formula & symmetry & theory & least unscreened plasma energy over polarisations [eV] \\
\hline
Bi5RhGe2 & No. 71 & ML-r2SCAN meta-GGA & 3.22 \\
La2Ni3PtAs4 & No. 115 & ML-r2SCAN meta-GGA & 2.70 \\